1. BiSrO₂Br (No. 63), Sn substitutional on Bi: ML-r2SCAN with HSE06 band edges (remark: further charges may be stable) donor level (+/0) above Ev 1.58 eV
2. NaRb₂BO₃ (No. 5), Mg substitutional on B: ML-DD-RSH-CAM (remark: further charges may be stable) donor level (+/0) above Ev 2.13 eV
3. RuCaO₅ (No. 14), O vacancy defect: ML-DD-RSH-CAM (remark: further charges may be stable) donor level (+/0) above Ev 2.29 eV
4. AlY₃LaAs₃O₁₆ (No. 148), N substitutional on Al: ML-r2SCAN with HSE06 band edges (remark: further charges may be stable) donor level (+/0) above Ev 2.09 eV
5. UCs₂F₈ (No. 139), F vacancy defect: ML-DD-RSH-CAM (remark: further charges may be stable) donor level (+/0) above Ev 4.91 eV
6. Ba3(BC3)P (P63/mmc), S on P's site: ML-r2SCAN with HSE06 band edges (remark: further charges may be stable) donor level (+/0) above Ev 1.18 eV
7. AuAl₇N₈ (No. 8), N antisite on the Au site: ML-HSE06 (remark: further charges may be stable) donor level (+/0) above Ev 0.95 eV
8. Mg2NBr (I41/amd), Br vacancy: ML-HSE06 (remark: further charges may be stable) donor level (+/0) above Ev 2.66 eV
9. BeGeP2 (I-42d), Sb on Ge's site: ML-HSE06 (remark: further charges may be stable) donor level (+/0) above Ev 1.52 eV
10. Ba4AgAuO6 (Cmcm), F on O's site: ML-HSE06 (remark: further charges may be stable) donor level (+/0) above Ev 1.74 eV
11. Cu2HgSiSeS3 (Cm), V on Cu's site: ML-r2SCAN with HSE06 band edges (remark: further charges may be stable) donor level (+/0) above Ev 1.37 eV
12. Ca24Mg7CdO32 (Fmmm), O vacancy: ML-r2SCAN with HSE06 band edges (remark: further charges may be stable) donor level (+/0) above Ev 3.16 eV
13. ZnGa3ON3 (P1), Eu on Zn's site: ML-r2SCAN with HSE06 band edges (remark: further charges may be stable) donor level (+/0) above Ev 1.73 eV
14. Sr₃GeO₅ (No. 4), Bi substitutional on Sr: ML-r2SCAN with HSE06 band edges (remark: further charges may be stable) donor level (+/0) above Ev 3.63 eV
15. Ni₃Rb₂Se₄ (No. 70), Rb self-interstitial: ML-HSE06 (remark: further charges may be stable) donor level (+/0) above Ev 1.49 eV
16. MgBeSn2As4 (I-4), Sb on Sn's site: ML-r2SCAN+rVV10 with HSE06 band edges (remark: further charges may be stable) donor level (+/0) above Ev 1.10 eV